Predictions of a model fitted to DFT.

formula & space group & functional & elastic constant (C11) [GPa] \\
\hline
YbPtGe & Pnma, no. 62 & ML-r²SCAN & 166 \\
Ta4Ni2Pt3 & P-31m & ML-r²SCAN & 371 \\